Sb<sub>2</sub>SnO<sub>4</sub> (Pnma); ML-r2SCAN meta-GGA; r2SCAN band gap without spin-orbit coupling 1.92 eV